Rough figures, taken from calculations and perturbed at random

Formula  Space group  Case  Functional  Depth of the 0/-1 level below the CBM [eV]
θ-Al2O3  C2/m  Ga substituting for Al next to Mg substituting for Al  approximate HSE06  6.37